Rough figures, taken from calculations and perturbed at random

Formula & Symmetry & Case & Theory & Remark & Result \\
\hline
4H-SiC & P63mc & F occupying one C site with substitutional Ga on the Si site as its nearest neighbour & approximate HSE06 & - & binding energy (Fermi level at mid-gap) 1.34 eV \\
wurtzite AlN & - & nearest-neighbor pair of a V_Al vacancy and a Si_Al substitution & approximate HSE06 & - & +2/+1 level below the conduction band minimum 5.35 eV \\
BeO & - & diffusing Zr interstitials [+4], wurtzite & approximate r2SCAN & In r2SCAN a form with the displaced host atom further from the guest, or the host further rearranged, lies up to 0.1 eV below the lowest compact form & activation energy for migration (in all three dimensions) 2.37 eV \\
C & Fd-3m & V_C vacancy & approximate HSE06 & - & ε(+1/0) referenced to the valence band edge 1.31 eV \\
monoclinic HfO2 & P21/c & F atom occupying an O site paired with a Mg_Hf substitution & approximate HSE06 & the host may rearrange around F_O–Mg_Hf(+1) & binding energy of the pair in charge state +1 0.36 eV \\
wurtzite GaN & P63mc & complex of Sn at a site normally held by Ga and a single N interstitial at nearest-neighbour separation & approximate HSE06 & - & binding energy (positive if they attract) (between neutral defects) 1.39 eV \\
β-Si3N4 & - & P_Si-Ti_Si pair & approximate HSE06 & some electrons of P_Si–Ti_Si(-3) may be the host's own & pair binding energy (P_Si(-2) + Ti_Si(-1) → P_Si–Ti_Si(-3)) 0.23 eV \\
ZrSiO4 & I41/amd & complex of La at a Zr site and a vacancy on the O site & approximate HSE06 & - & (+2/+1) level measured from the valence band maximum 0.04 eV \\
monoclinic Ga2O3 & - & C_O substitutional defect next to one Mg atom in place of a host Ga atom & approximate HSE06 & the host may rearrange around C_O–Mg_Ga(+3) & ε(+3/+2) − E_V 2.24 eV \\
Sc2O3 & Ia-3 & diffusing Ru interstitials, q = +2, bixbyite & approximate HSE06 & At the highest saddle the closed shell isn't the lowest electronic state; If the spin changes on the way, to 2 unpaired electrons, the barrier in r2SCAN could be as low as 3.01 eV; If the spin changes on the way, to 2 unpaired electrons, the barrier in HSE06 could be as low as 3.08 eV & kinetic barrier to long-range diffusion (in all three dimensions) 3.64 eV \\
2H-WSe2 & P63/mmc & complex of substitutional Cl on the Se sublattice and a Mo_W substitution & approximate HSE06 & - & reaction energy gain for Cl_Se(0) + Mo_W(0) → Cl_Se–Mo_W(0) 0.49 eV \\
Al2O3 & - & -1 state of Cl in interstitial configuration, θ-phase & approximate r2SCAN & - & hopping barrier for long-range diffusion (along [0 1 0]) 0.34 eV \\
HfZrO4 & Pc & interstitial H, an ordered alloy & approximate HSE06 & - & thermodynamic +1/-1 level above the valence band 3.65 eV \\
YF3 & Pnma & interstitial potassium diffusion, orthorhombic, charge +1 & approximate r2SCAN & - & activation energy for migration (along [0 1 0]) 0.18 eV \\
CoSi2 & - & vacancy-assisted Au on Co sites (with V_Co), fluorite-type & approximate r2SCAN & - & hopping barrier for long-range diffusion (in all three dimensions) 2.61 eV \\
baddeleyite (ZrO2) & - & complex of C at an O site and Si substituting for Zr & approximate HSE06 & - & E_B (neutral) 1.68 eV \\